According to ML-r2SCAN+rVV10 with HSE06 band edges, SrMg2As2(0001) (P-3m1) on WSe2(0001) (P63/mmc) has a valence band offset of SrMg2As2 with respect to WSe2 of 0.89 eV.
At the ML-r2SCAN+rVV10 with HSE06 band edges level, GeTe(110) (Fm-3m) on GeAsSe(001) (Pnna) shows a valence band offset of GeTe with respect to GeAsSe of 1.54 eV.
According to ML-r2SCAN+rVV10 with HSE06 band edges, BaZnOS(010) (Cmcm) on Cs2HgO2(110) (I4/mmm), fit 3 has a valence band offset of BaZnOS with respect to Cs2HgO2 of -0.05 eV.
According to ML-r2SCAN+rVV10 with HSE06 band edges, P4/mbm RbAlF4(100) on Cmc21 Si2N2O(010), fit 4 has a valence band offset of RbAlF4 with respect to Si2N2O of -3.68 eV.
According to ML-r2SCAN+rVV10 with HSE06 band edges, P-3m1 MgCl2(0001) on R-3m Ca2PI(10-14), fit 3 has a valence band offset of MgCl2 with respect to Ca2PI of -4.84 eV.
According to ML-r2SCAN+rVV10 with HSE06 band edges, NaBr(100) (Fm-3m) on CsCl(100) (Pm-3m) has a valence band offset of NaBr with respect to CsCl of 0.69 eV.
At the ML-r2SCAN+rVV10 with HSE06 band edges level, BiI3(0001) (R-3) on PtF4(010) (Fdd2) shows a valence band offset of BiI3 with respect to PtF4 of 2.00 eV.
At the ML-r2SCAN+rVV10 with HSE06 band edges level, ThS2(011) (Pnma) on LaGaO3(110) (Pnma) shows a valence band offset of ThS2 with respect to LaGaO3 of 2.25 eV.
According to ML-r2SCAN+rVV10 with HSE06 band edges, Pnma LaYO3(001) on F-43m BeSe(110) has a valence band offset of LaYO3 with respect to BeSe of -1.82 eV.
At the ML-r2SCAN+rVV10 with HSE06 band edges level, SiGe(110) (F-43m) on GeTe(11-20) (R3m) shows a valence band offset of SiGe with respect to GeTe of -0.16 eV.
According to ML-r2SCAN+rVV10 with HSE06 band edges, Fm-3m SrTe(100) on Pnma TcP3(100) has a valence band offset of SrTe with respect to TcP3 of -0.21 eV.
According to ML-r2SCAN+rVV10 with HSE06 band edges, Fm-3m NaBr(110) on Cmcm YBO3(100) has a valence band offset of NaBr with respect to YBO3 of 0.70 eV.
At the ML-r2SCAN+rVV10 with HSE06 band edges level, CuAlTe2(110) (I-42d) on TiCoSb(110) (F-43m) shows a valence band offset of CuAlTe2 with respect to TiCoSb of -0.25 eV.
According to ML-r2SCAN+rVV10 with HSE06 band edges, C2/c Y2MoO6(110) on Fm-3m BaO(100), fit 2 has a valence band offset of Y2MoO6 with respect to BaO of -1.48 eV.
At the ML-r2SCAN+rVV10 with HSE06 band edges level, Ag2BaS2(10-11) (P-3m1) on ZnS(100) (F-43m) shows a valence band offset of Ag2BaS2 with respect to ZnS of 0.33 eV.
According to ML-r2SCAN+rVV10 with HSE06 band edges, MgAl2O4(100) (Fd-3m) on TiO2(112) (I41/amd), fit 2 has a valence band offset of MgAl2O4 with respect to TiO2 of -0.63 eV.